Estimates for ideal, clean interfaces

Pt2Ge(10-11)/Ag3PS4(100)
functional: surrogate r²SCAN+rVV10
remark: this method failed a lab check: work of separation
ideal work of separation (W_sep): 1.37 J/m2

AlInN2(010) [wurtzite (10-10)]/CaCrO4(110)
functional: surrogate r²SCAN+rVV10
ideal work of separation (W_sep): 0.92 J/m2

TaP(001)/bcc W(111)
functional: surrogate r²SCAN+rVV10
ideal work of separation (W_sep): 5.12 J/m2

TaN(11-20) (P-62m)/SnTe(100)
functional: surrogate r²SCAN+rVV10
remark: this method failed a lab check: work of separation
ideal work of separation (W_sep): 0.78 J/m2

V3Sb(100)/TiB2(10-12)
functional: surrogate r²SCAN+rVV10
ideal work of separation (W_sep): 3.98 J/m2

Ti(10-10)/LaH2(111)
functional: surrogate r²SCAN+rVV10
ideal work of separation (W_sep): 2.15 J/m2

Ce(111) on NaTaO3(120) (orthorhombic perovskite structure)
functional: surrogate r²SCAN+rVV10
remark: this method failed a lab check: a work of adhesion's change between two substrates
separation work: 1.89 J/m2

Bi2Ir2O7(100)/MgTe2(100)
functional: surrogate r²SCAN+rVV10
remark: this method failed a lab check: work of separation
ideal work of separation (W_sep): 0.86 J/m2

Bi2GeO5(100)/MgGeN2(010)
functional: surrogate r²SCAN+rVV10
ideal work of separation (W_sep): 2.65 J/m2

Pmmn Cu3Sn(100) on Fm-3m YB12(111)
functional: surrogate r²SCAN+rVV10
ideal work of separation (W_sep): 3.09 J/m2

CaTi2O4(021)/rhombohedral MoS2(0001)
functional: surrogate r²SCAN+rVV10
remark: this method failed a lab check: work of separation
ideal work of separation (W_sep): 1.59 J/m2

NbIr(110)/AlAs(110)
functional: surrogate r²SCAN+rVV10
remark: this method failed a lab check: work of separation
ideal work of separation (W_sep): 2.69 J/m2

F-43m GaP(111)B on F-43m AlP(111)A
functional: surrogate r²SCAN+rVV10
ideal work of separation (W_sep): 2.9 J/m2

YSi(111)/CaF2(110)
functional: surrogate r²SCAN+rVV10
remark: this method failed a lab check: work of separation
ideal work of separation (W_sep): 0.79 J/m2

Fm-3m TaC(100) on Fm-3m NaCl(100)
functional: surrogate r²SCAN+rVV10
remark: this method failed a lab check: work of separation
ideal work of separation (W_sep): 0.42 J/m2

Ru(10-10)/CaCd2As2(10-11)
functional: surrogate r²SCAN+rVV10
remark: this method failed a lab check: work of separation
ideal work of separation (W_sep): 2.25 J/m2

Cu(111)/Mo3Ge(111)
functional: surrogate r²SCAN+rVV10
ideal work of separation (W_sep): 3.36 J/m2

ZrAl3(001)/Ca(110)
functional: surrogate r²SCAN+rVV10
ideal work of separation (W_sep): 1.65 J/m2

TmIn3(111)/cubic C(111)
functional: surrogate r²SCAN+rVV10
remark: this method failed a lab check: work of separation
ideal work of separation (W_sep): 3.95 J/m2

NdOBr(001)/AgScO2(01-12)
functional: surrogate r²SCAN+rVV10
ideal work of separation (W_sep): 0.36 J/m2

Pt2Ge3(100)/TbVO4(110)
functional: surrogate r²SCAN+rVV10
remark: this method failed a lab check: work of separation
ideal work of separation (W_sep): 1.04 J/m2

PbSe(100)/Sr3As4(010)
functional: surrogate r²SCAN+rVV10
ideal work of separation (W_sep): 0.7 J/m2

Nb2Se(100)/TmTl(111)
functional: surrogate r²SCAN+rVV10
ideal work of separation (W_sep): 1.84 J/m2

RuAl(100)/MoSi2(001)
functional: surrogate r²SCAN+rVV10
ideal work of separation (W_sep): 5.9 J/m2

ZrH2(112)/Ag(100)
functional: surrogate r²SCAN+rVV10
ideal work of separation (W_sep): 1.94 J/m2

BaH2(001)/Ca4As2O(101)
functional: surrogate r²SCAN+rVV10
ideal work of separation (W_sep): 0.87 J/m2

Os(0001) on Ta-ended Ta2AlC(0001) (211 MAX structure)
functional: surrogate r²SCAN+rVV10
remark: this method has passed no lab check, and failed one on pairs that react
separation work: 6.06 J/m2

ErSb(100)/Cu2ZnSiS4(010)
functional: surrogate r²SCAN+rVV10
remark: this method failed a lab check: work of separation
ideal work of separation (W_sep): 0.59 J/m2

CoGe(100)/hexagonal NbN(10-10)
functional: surrogate r²SCAN+rVV10
ideal work of separation (W_sep): 1.93 J/m2

CoPt(101)/LiBr(100)
functional: surrogate r²SCAN+rVV10
remark: this method failed a lab check: work of separation
ideal work of separation (W_sep): 0.44 J/m2

TiSi2(021) (Cmcm)/NaInSe2(10-11)
functional: surrogate r²SCAN+rVV10
remark: this method failed a lab check: work of separation
ideal work of separation (W_sep): 0.9 J/m2

SrNbO3(010)/Ta2C(01-11)
functional: surrogate r²SCAN+rVV10
ideal work of separation (W_sep): 3.03 J/m2